Estimated by a model fitted to DFT

We ran ML-HSE06 on a complex of a Mn atom occupying a Si site and Sc replacing a C atom in 3C-SiC (remark: shallow levels aren't counted) and found that its ε(+2/+1) referenced to the valence band edge is 0.43 eV.

When hafnium in place of one gallium atom next to a vacant gallium site in wurtzite GaN is calculated with ML-estimated HSE06, the charge-conserving binding energy for Hf_Ga(+1) + v_Ga(0) → Hf_Ga–v_Ga(+1) is 0.41 eV.

We ran ML-r2SCAN on interstitial I in charge state +3 in Al2O3 (C2/m) (θ-phase) and found that its diffusion barrier is 1.36 eV.

When interstitial Ti atoms [+2] in InGaZnO4 (ordered crystalline) is calculated with surrogate r2SCAN, the kinetic barrier to long-range diffusion is 1.14 eV.

When the As_In-V_P pair in zinc-blende InP is calculated with ML-estimated HSE06, the E_B (neutral) is 1.36 eV.

When interstitial nickel beside iron on the molybdenum site in 2H-MoS2 is calculated with ML-estimated HSE06 (remark: shallow levels aren't counted), the thermodynamic +1/0 level above the valence band is 0.75 eV.

We ran surrogate HSE06 on B on Cd's site next to interstitial Be in zinc-blende CdTe (F-43m) and found that its fixed-charge binding energy for B_Cd(+1) + Be_i(+2) → B_Cd–Be_i(+3) is -0.44 eV.

When Ru interstitial in the +3 charge state in ZnS (F-43m) (zinc-blende) is calculated with ML-r2SCAN, the migration barrier is 1.28 eV.

When As migration by the vacancy mechanism in In2O3 (Ia-3) (bixbyite, on In's site, paired with a vacancy of In, charge -3) is calculated with ML-r2SCAN, the diffusion barrier is 2.31 eV.

When a F_i interstitial beside Ti in place of one B atom in zinc-blende BAs is calculated with surrogate HSE06, the binding energy (positive if they attract) (Ti_B(+1) + F_i(-1) → Ti_B–F_i(0)) is 1.16 eV.

We ran ML-estimated HSE06 on Br(i) in charge state -1 in SiO2 (P3221) (α-quartz) and found that its diffusion barrier is 0.25 eV.

When the first-neighbour pair formed by O at an interstitial site and the Mo_Hf substitutional defect in monoclinic HfO2 is calculated with ML-estimated HSE06, the binding energy of the complex formed via Mo_Hf(+1) + O_i(-2) → Mo_Hf–O_i(-1) is 0.72 eV.

We ran ML-predicted HSE06 on a complex of a chlorine atom at an interstitial site and interstitial copper in diamond and found that its equilibrium binding energy at the valence band's top is -0.32 eV.

When substitutional C on the N site with the S-on-N substitution as its nearest neighbour in beta-Si3N4 is calculated with estimated HSE06, the association energy for C_N(0) + S_N(+1) → C_N–S_N(+1) is 0.12 eV.

When the +1 state of As(i) in AlN (wurtzite) is calculated with estimated HSE06, the migration barrier is 1.26 eV.

When Ca on Sn's site next to F on O's site in rutile SnO2 (P42/mnm) is calculated with surrogate HSE06, the complex binding energy with E_F at the conduction band's bottom is 1.49 eV.